# Estimates from a network trained on simulations for known or invented materials

With ML-r²SCAN, we obtain for C3SiTa2W4 (space group No. 11) a plasma frequency of 3.5 eV.

With ML-r²SCAN, we obtain for yttrium lanthanum fluoride (YLa3F12) (space group No. 167) a formation energy of -3.9 eV/atom.